Machine-learning estimates, not calculations

ML-HSE06 predicts that interstitial W carrying total charge +2 in ZnTe (zinc-blende) has an activation energy for migration of 1.21 eV.
ML-predicted r2SCAN gives N(S) diffusing via V(S) in the -1 charge state in zinc-blende ZnS a migration barrier of 2.69 eV.
ML-predicted r2SCAN gives substitutional Ag on the Ni sublattice diffusing with a Ni vacancy in NiSi (orthorhombic) a diffusion barrier of 2.46 eV.
ML-estimated r2SCAN gives O_As + V_As complex with charge 0 in GaAs (zinc-blende) a rate-limiting migration barrier of 2.64 eV.